Surrogate-model predictions

β-Ga2O3, pair made of an Y dopant on a Ga site and F at an interstitial site
functional: estimated HSE06
complex binding energy for E_F = E_v + E_g/2 (positive = bound): 0.76 eV

rutile SnO2 (P42/mnm), In on Sn's site next to interstitial Li
functional: ML-estimated HSE06
complex binding energy for neutral pair from neutral constituents (positive = bound): 2.89 eV

h-BN (#194), pair made of an As dopant on a B site and N on the B site
functional: ML-predicted HSE06
complex binding energy for (As_B–N_B)^{+} from As_B^{+} + N_B^{0} (positive = bound): 0.96 eV

C (Fd-3m), O on C's site next to interstitial Fe
functional: ML-predicted HSE06
remark: shallow levels aren't counted
(+/0) defect level above the top of the valence band: 2.26 eV

wurtzite AlN (P63mc), Cd on Al's site next to Ge on Al's site
functional: ML-estimated HSE06
remark: shallow levels aren't counted
(+/0) defect level above the top of the valence band: 0.45 eV

α-quartz SiO2, pair made of a Lu dopant on a Si site and Be at an interstitial site
functional: surrogate HSE06
complex binding energy for (Lu_Si–Be_i)^{+} from Lu_Si^{-} + Be_i^{2+} (positive = bound): 3.17 eV

rhombohedral LaAlO3 (R-3c), B on La's site next to Si on Al's site
functional: ML-predicted HSE06
remark: shallow levels aren't counted
(2+/+) defect level above the top of the valence band: 0.37 eV

monoclinic ordered Hf0.5Zr0.5O2 (#7), pair made of a C dopant on a Hf site and H at an interstitial site, long-range-ordered alloy
functional: surrogate HSE06
complex binding energy for (C_Hf–H_i)^{5-} from C_Hf^{4-} + H_i^{-} (positive = bound): 1.38 eV